At the ML-r2SCAN level, Rh₂Ta₇ (P-3m1, no. 164) shows an interband ε2 (0.5 eV) of 101.

At the ML-r2SCAN level, GePd₄Si₃ (Pm, no. 6) shows an interband ε2 (0.5 eV) of 39.

At the ML-r2SCAN level, MgSe₅ (Imma, no. 74) shows an interband ε2 (0.5 eV) of 25.

At the ML-r2SCAN level, CaCoMg₃ (Cmmm, no. 65) shows an interband ε2 (0.5 eV) of 60.

According to ML-r2SCAN, Nb2Ir3 (I4/mmm) has an interband ε2 (0.5 eV) of 61.

According to ML-r2SCAN, MgZrRuRh (P4mm) has an interband ε2 (0.5 eV) of 54.

According to ML-r2SCAN, InPd₂Te₃ (P-3m1, no. 164) has an interband ε2 (0.5 eV) of 67.

At the ML-r2SCAN level, AgPt₆RaSi₃Y₃ (P3m1, no. 156) shows an interband ε2 (0.5 eV) of 48.

According to ML-r2SCAN, Sr6Mg9Sc8Al3Zn4 (R-3) has an interband ε2 (0.5 eV) of 75.

At the ML-r2SCAN level, ZnGa5In (P4/mmm) shows an interband ε2 (0.5 eV) of 170.

At the ML-r2SCAN level, As₂Au₃In₂Ru (P1, no. 1) shows an interband ε2 (0.5 eV) of 51.

According to ML-r2SCAN, Al₆Co₃Pd₈PtSr₄ (Cmce, no. 64) has an interband ε2 (0.5 eV) of 80.

According to ML-r2SCAN, Co₃Ga₂Rh₄Zr₃ (Pmc2₁, no. 26) has an interband ε2 (0.5 eV) of 52.

At the ML-r2SCAN level, Al₃Cu₂PdSc₂Zr (Amm2, no. 38) shows an interband ε2 (0.5 eV) of 55.

According to ML-r2SCAN, Ca₃DyNi₃Pd₆Zn₂ (P4/nmm, no. 129) has an interband ε2 (0.5 eV) of 67.

According to ML-r2SCAN, Au₄CaIn₈LuSrY (Amm2, no. 38) has an interband ε2 (0.5 eV) of 59.

At the ML-r2SCAN level, SrAg5La7 (Imm2) shows an interband ε2 (0.5 eV) of 89.

According to ML-r2SCAN, Mn₄N₅Zn₂Zr₄ (R-3m, no. 166) has an interband ε2 (0.5 eV) of 49.

According to ML-r2SCAN, Ba₄In₃Si₅ (P-6m2, no. 187) has an interband ε2 (0.5 eV) of 17.

According to ML-r2SCAN, NbP₂Re₃S₃W₃ (P1, no. 1) has an interband ε2 (0.5 eV) of 19.

According to ML-r2SCAN, GaIr₃Sn₆WY (I4/mcm, no. 140) has an interband ε2 (0.5 eV) of 40.

At the ML-r2SCAN level, AlAu₆Hf (P4/mmm, no. 123) shows an interband ε2 (0.5 eV) of 59.

According to ML-r2SCAN, Au₄Ba₃Ga₂Ti₂ (P-3m1, no. 164) has an interband ε2 (0.5 eV) of 43.

At the ML-r2SCAN level, Hf6AuSn (P4/mmm) shows an interband ε2 (0.5 eV) of 70.

At the ML-r2SCAN+rVV10 level, Au₄Bi₃Ge₂ (P-1, no. 2) shows an interband ε2 (0.5 eV) of 120.

According to ML-r2SCAN, Ca₂FeGaIn₆Ir (P-4m2, no. 115) has an interband ε2 (0.5 eV) of 60.

At the ML-r2SCAN level, In₂Ti₆Zn (P-62m, no. 189) shows an interband ε2 (0.5 eV) of 42.

At the ML-r2SCAN level, Ge₃Pd₂Pt (Pnma, no. 62) shows an interband ε2 (0.5 eV) of 52.

At the ML-r2SCAN level, AlCu₂In₃ (R3m, no. 160) shows an interband ε2 (0.5 eV) of 63.

According to ML-r2SCAN, Cu₄InY₁₅ (P4/mmm, no. 123) has an interband ε2 (0.5 eV) of 64.

According to ML-r2SCAN, Zr2CoNi18W3 (P2) has an interband ε2 (0.5 eV) of 63.

According to ML-r2SCAN, GeRhSiY₂ (C2/m, no. 12) has an interband ε2 (0.5 eV) of 36.